Machine-learning estimates, not calculations

A F–K defect pair (F_i–K_i) in corundum (alumina) was studied in surrogate HSE06, where its binding energy (positive if they attract) (between neutral defects) equals 7.05 eV.